We used a machine-learned model to estimate what the named method would give for every value below; these are not calculations or measurements. Some random noise has been added.

According to estimated r2SCAN, the bulk-to-interface transfer energy (dopant energy at the best interface site minus that in the semiconductor) for one Mn atom in an interstitial position where Ni2Si meets Ge(110) (remark: an idealized interface) equals -2.9 eV.
For one Na atom in an interstitial position at the interface of Si(111) with an overlayer of TiC (remark: an idealized interface), the segregation energy (energy change on moving the dopant from inside the semiconductor to its most stable interface site) expected from estimated r2SCAN is -1.4 eV.
The estimated r2SCAN value of the energy of segregation (dopant at the optimal interface site minus dopant in the semiconductor) for substitutional Sn on the Ge site at the plane of contact between MoSi2 (MoSi2 type) and Ge(110) (remark: an idealized interface) is about -0.34 eV.
The value we adopt for the estimated r2SCAN interface segregation energy of In occupying one Si site in the interfacial region of Pb/Si(111) (remark: an idealized interface) is about -1.2 eV.
Applied to IrO2 on Si(100) with Te occupying one Si site at the interface (remark: an idealized interface), estimated r2SCAN gives the bulk-to-interface transfer energy (dopant energy at the best interface site minus that in the semiconductor) as about -2.28 eV.
Entry for Se on the Si sublattice where Sc2Pt (relaxed from COD 2106085) meets Si(110) (remark: an idealized interface): estimated r2SCAN energy of segregation (dopant at the optimal interface site minus dopant in the semiconductor) = -1.8 eV.
For the energy of segregation (dopant at the optimal interface site minus dopant in the semiconductor) for P on a host lattice site at the Si(110) face beneath a layer of Pt (fcc) (remark: an idealized interface), the estimated r2SCAN value is -0.9 eV.
If estimated r2SCAN is used for an interface between Ni3Ge and Si(110) containing one Zr atom in an interstitial position (remark: an idealized interface), the resulting segregation energy is -3.0 eV.
